Estimated by a model fitted to DFT

Q: What does ML-r2SCAN+rVV10 give for the Ag(111)/SrCuAs(0001) interface (remark: this method failed a lab check: work of separation)?
A: The work of separation per unit area is 0.94 J/m².

Task: estimate the ML-r2SCAN+rVV10 result for the MnTe(10-12)/CaMoO₄(101) interface.
Answer: work of separation per unit area 0.59 J/m²